Estimated by a model fitted to DFT

tetragonal TeO2(101)/rhombohedral GaBO3(10-11) interface by ML-predicted r2SCAN+rVV10 -> work of separation W_sep 0.8 J/m2